Approximate values from a learned model for possibly hypothetical materials (not simulated directly):

[ML-r2SCAN, with HSE06's ε∞] Sr8Ta14WTcO48 in P312: total (electronic + ionic) dielectric constant = 15.6
[ML-DFT (r2SCAN)] BaCa₃Si₂O₈ in No. 109: total (electronic + ionic) dielectric constant = 16.5
[ML-r2SCAN+rVV10] KMgHF₂ in No. 225: total (electronic + ionic) dielectric constant = 6.6
[ML-DFT (r2SCAN)] Y4H2Se7O13 in Amm2: total (electronic + ionic) dielectric constant = 10.8
[ML-r2SCAN+U and HSE06] FeZr₃F₁₅ in No. 167: total (electronic + ionic) dielectric constant = 10.8
[ML-r2SCAN+U] Ag6WS2O12 in C2/m: total (electronic + ionic) dielectric constant = 12.5
[ML-r2SCAN and r2SCAN+rVV10] Ag₂B₂SeS₃ in No. 5: total (electronic + ionic) dielectric constant = 9.5
[ML-r2SCAN+U and HSE06] Dy₂NiPtO₆ in No. 156: total (electronic + ionic) dielectric constant = 13.9
[ML-r2SCAN+U and HSE06] BaNiB2O5 in P1: total (electronic + ionic) dielectric constant = 8.2
[ML-DFT (r2SCAN)] Cu2O(SeO4) in C2/c: total (electronic + ionic) dielectric constant = 10.7
[ML-r2SCAN and r2SCAN+rVV10] Th3SbAs3 in P-4: total (electronic + ionic) dielectric constant = 30.4
[ML-DFT (r2SCAN)] As₂O₅ in No. 9: total (electronic + ionic) dielectric constant = 9.3
[ML-r2SCAN+U and PBEsol+U] Nd3Ti3GaO12 in Pm: total (electronic + ionic) dielectric constant = 41.0
[ML-r2SCAN and r2SCAN+rVV10] Sr₂MgBiP in No. 36: total (electronic + ionic) dielectric constant = 15.0
[ML-r2SCAN and r2SCAN+rVV10] DyYIn₂S₄ in No. 10: total (electronic + ionic) dielectric constant = 35.0
[ML-DFT (r2SCAN)] LiZn₂F₅ in No. 63: total (electronic + ionic) dielectric constant = 7.7
[ML-DFT (r2SCAN)] Zr₂HfNi₄Sb₄ in No. 121: total (electronic + ionic) dielectric constant = 21.3
[ML-DFT (r2SCAN)] Ca₂Zn₇Si₄O₂₅ in No. 15: total (electronic + ionic) dielectric constant = 7.8
[ML-r2SCAN, with HSE06's ε∞] MgGaAlON₂ in No. 6: total (electronic + ionic) dielectric constant = 8.1
[ML-r2SCAN+rVV10 and HSE06] K₂TaOBr₅ in No. 63: total (electronic + ionic) dielectric constant = 9.3
[ML-DFT (r2SCAN)] Cs₄Ge₂Cl₉F₃ in No. 186: total (electronic + ionic) dielectric constant = 5.25
[ML-r2SCAN and r2SCAN+rVV10] MgHg2ZnS4 in I-42m: total (electronic + ionic) dielectric constant = 12.6
[ML-DFT (r2SCAN)] Fr2LiC6N9 in P63/m: total (electronic + ionic) dielectric constant = 5.37
[ML-r2SCAN and r2SCAN+rVV10] K₆S₃Br₄Cl₂ in No. 128: total (electronic + ionic) dielectric constant = 5.95
[ML-r2SCANh] SrCa3Zn12Si4N16 in P1: total (electronic + ionic) dielectric constant = 15.7
[ML-DFT (r2SCAN)] HfMg₂PoO₆ in No. 173: total (electronic + ionic) dielectric constant = 21.0
[ML-r2SCAN0] Sr₂ZnGe₂O₇ in No. 113: total (electronic + ionic) dielectric constant = 8.9
[ML-DFT (r2SCAN)] SnTe2O6 in Cmcm: total (electronic + ionic) dielectric constant = 14.3
[ML-r2SCANh] LaCeH₄S in No. 164: total (electronic + ionic) dielectric constant = 16.0
[ML-r2SCAN and r2SCAN+rVV10] Na₃Ca₂PaSe₆ in No. 12: total (electronic + ionic) dielectric constant = 11.6
[ML-r2SCAN+U and HSE06] Bi2FeHfO6 in R3m: total (electronic + ionic) dielectric constant = 46.2
[ML-DFT (r2SCAN)] Mg₂GeO₄ in No. 122: total (electronic + ionic) dielectric constant = 6.18